These calculated values have been blurred a little, so none is exact

crystal	symmetry	case	method	remark	result
rutile GeO2	P4_2/mnm	diffusion of the F_{O}-Va_{O} complex, +1 charge state	approximate HSE06	-	3D migration barrier 3.72 eV
rhombohedral LiTaO3	R3c	In interstitial migration, +3 charge state	approximate HSE06	-	migration energy for two-dimensional diffusion in the (0 0 1) plane 3.36 eV
3C-SiC	F-43m	F interstitial migration, -1 charge state	approximate r2SCAN	At the lowest form or the saddle a carrier is only weakly bound, and spreads over much of the supercell; At the highest saddle the closed shell isn't the lowest electronic state	3D migration barrier 2.74 eV